Cd<sub>2</sub>(BrO<sub>4</sub>)F (No. 15) was studied in ML-r2SCAN shifted to the HSE06 gap, where its birefringence value (Δn) at λ = 589 nm equals 0.085.
Na<sub>3</sub>ScAs<sub>2</sub> (No. 2) was studied in ML-r2SCAN+rVV10 shifted to the HSE06 gap, where its birefringence value (Δn) at λ = 589 nm equals 0.37.
MnFe2PbN5O4 (C2/c, no. 15) was studied in ML-r2SCAN+U+rVV10 shifted to the HSE06 gap, where its birefringence value (Δn) at λ = 589 nm equals 0.74.
C10H6Mg2S2 (P21/c) was studied in ML-r2SCAN+rVV10 shifted to the HSE06 gap, where its birefringence value (Δn) at λ = 589 nm equals 0.39.